ML-DFT (r2SCAN) predicts that non-crystalline HfO2-Ta2O5-GeO2 (molar ratio 76.8:13:10.2) (remark: a learned potential made the glass) has a static relative permittivity εr of 18.
ML-DFT (r2SCAN) gives non-crystalline Ge59Se35As6 (remark: a learned potential made the glass) a static relative permittivity εr of 21.
ML-DFT (r2SCAN) gives amorphous Si66P34 oxynitride with 47% N (remark: a learned potential made the glass) a static relative permittivity εr of 6.1.
ML-DFT (r2SCAN) gives non-crystalline BaO-MgO (32 mol% MgO, balance BaO) (remark: a learned potential made the glass) a static relative permittivity εr of 17.